{"compound": "SnGe2I6", "space_group": "Fdd2, orthorhombic", "system": "B_I", "method": "an ML model of the study of a defect (r2SCAN+rVV10, against HSE06's band edges, with one trapped carrier's self-interaction removed)", "remark": "further charges may be stable", "defect's formation energy in mid-gap, under the growth that favours it [eV]": 2.91}
{"compound": "Zr3Gd4O12", "space_group": "P1, triclinic", "system": "Al_Zr", "method": "ML-r2SCAN with HSE06 band edges", "remark": "further charges may be stable", "transition level above valence band (0/-1) [eV]": 1.36}
{"compound": "InGaGeOx glass (In:Ga:Ge = 56:34:10)", "method": "ML-r2SCAN+rVV10", "remark": "a learned potential made the glass", "formation energy [eV/atom]": -1.85}
{"compound": "ThCl4(001) (I41/amd) with an Ir2Si(010) (Pnma) overlayer", "method": "ML-r2SCAN+rVV10", "remark": "this method failed a lab check", "work of separation [J/m²]": 0.55}
{"compound": "ZnSiAs2", "space_group": "Pna21", "system": "As vacancy", "method": "ML-hybrid DFT (HSE06)", "remark": "further charges may be stable", "transition level above valence band (0/-1) [eV]": 0.65}
{"compound": "SiLiBNaOx glass (Si:Li:B:Na = 58:23:12:7)", "method": "ML-r2SCAN+rVV10", "remark": "a learned potential made the glass", "density [g/cm³]": 2.26}
{"compound": "Hg14H12BNO8", "space_group": "P-1", "method": "ML-r2SCAN+rVV10", "energy of formation [eV/atom]": -0.40}
{"compound": "AgZnGd", "space_group": "P63/mmc, hexagonal", "method": "ML-DFT (r2SCAN)", "bulk modulus [GPa]": 71}
{"compound": "Sr2Co(SbO3)2", "space_group": "C2/m", "system": "(20-1) surface, from the bulk band edges", "method": "ML-r2SCAN+U", "ionization energy [eV]": 4.53}
{"compound": "FePt", "space_group": "Imma", "system": "(1110) surface", "method": "ML-RPBE", "adsorption energy of H by RPBE [eV]": -0.34}
{"compound": "Mo2ScC3(10-10) surface", "space_group": "P63/mmc, hexagonal", "method": "ML-DFT (r2SCAN)", "surface energy [J/m2]": 2.52}
{"compound": "Ga0.75Al0.25Sb–GaSb0.9375P0.0625 heterointerface (substrate: InAs(001))", "method": "ML-HSE06+SOC", "remark": "this method failed a lab check", "electron barrier from the first layer into the second [eV]": -0.26}
{"compound": "Cs2CuVSe2S2", "space_group": "P-1", "system": "temperature: 300", "method": "ML-DFT (r2SCAN)", "mean lattice thermal conductivity with one isotope of each element at 300 K by the Boltzmann equation in r2SCAN [W/(m K)]": 0.58}
{"compound": "IrK4O4", "space_group": "C2/m, monoclinic", "method": "ML-DFT (r2SCAN)", "mean electron mass [m_e]": 18.2}
{"compound": "CrSnSe3", "space_group": "P21/m", "method": "ML-r2SCAN+rVV10", "energy of formation [eV/atom]": -0.60}
{"compound": "W4PtNi9AlZr(110) surface", "space_group": "Cmm2, orthorhombic", "method": "ML-DFT (PBEsol)", "work function [eV]": 4.69}
{"compound": "La2GeSi3", "space_group": "Fmmm", "system": "(110) surface", "method": "ML-DFT (r2SCAN)", "work function [eV]": 3.57}
{"compound": "HoScO3 on top of GaN", "method": "ML-r2SCAN with hybrid band edges", "remark": "a learned potential made the glass; this method failed a lab check; 4f levels left out", "electron barrier [eV]": 1.53}
{"compound": "InP0.6875As0.3125–InP0.9375As0.0625 heterointerface (substrate: GaAs(001))", "method": "ML-HSE06+SOC", "remark": "this method failed a lab check", "hole barrier from the first layer into the second [eV]": 0.19}
{"compound": "lutetium lanthanum aluminum oxide glass (La/(Lu+La+Al) = 0.33, Al/(Lu+La+Al) = 0.1)", "method": "ML-DFT (r2SCAN)", "remark": "a learned potential made the glass", "static dielectric constant": 18.2}
{"compound": "Nb3SrBr9", "space_group": "P-1, triclinic", "method": "ML-r2SCAN and r2SCAN+rVV10", "electronic permittivity": 4.92}
{"compound": "In2Te5O13", "space_group": "P-1, triclinic", "system": "Sb_Te", "method": "ML-hybrid DFT (HSE06)", "remark": "further charges may be stable", "transition level above valence band (0/-1) [eV]": 1.10}
{"compound": "Hf5Ge3/ZnO(0001) contact", "method": "ML-r2SCAN with HSE06 band edges", "remark": "this method failed a lab check", "electron barrier [eV]": -0.78}
{"compound": "PaInO4", "space_group": "I41/amd, tetragonal", "method": "ML-r2SCAN, averaged at 300 K, over all directions", "mean hole mass [mₑ]": 1.47}